Task: estimate the ML-r2SCAN result for Li10Rh2H7 (#156).
Answer: cohesive energy 2.7 eV/atom

Q: What does ML-r2SCAN give for HfCoAl4 (#51)?
A: The cohesive energy is 4.6 eV/atom.

Task: estimate the ML-r2SCAN result for GeSc2Rh2 (#127).
Answer: cohesive energy 5.4 eV/atom

Task: estimate the ML-r2SCAN result for Ba2TiO4 (#95).
Answer: cohesive energy 6.1 eV/atom

Q: What does ML-r2SCAN+rVV10 give for Sc6PoMo2F18 (#31)?
A: The cohesive energy is 5.7 eV/atom.

Q: What does ML-r2SCAN give for Ta2Mo4O13 (#2)?
A: The cohesive energy is 6.4 eV/atom.

Task: estimate the ML-r2SCAN+rVV10 result for SrSbAs (Cmm2).
Answer: cohesive energy 3.5 eV/atom

Task: estimate the ML-r2SCAN result for AuPt2Bi4 (#12).
Answer: cohesive energy 3.6 eV/atom

Task: estimate the ML-r2SCAN result for Cr2Te (#129).
Answer: cohesive energy 3.2 eV/atom

Q: What does ML-r2SCAN give for Co3ZnSn2 (P6/mmm)?
A: The cohesive energy is 3.6 eV/atom.

Task: estimate the ML-r2SCAN result for Pt2TiO6 (#162).
Answer: cohesive energy 5.1 eV/atom

Task: estimate the ML-r2SCAN result for Ga4Sb3N (#157).
Answer: cohesive energy 3.1 eV/atom